Learned estimates of DFT results for materials that may not exist

## Ru2V7Mg22Se5S28 [I4/mmm]
ML-r2SCAN+rVV10 results
electron band mass: 4.8 mₑ

## Hg2Zn2Te3Se [C2]
ML-r2SCAN+rVV10 results
electron band mass: 0.062 mₑ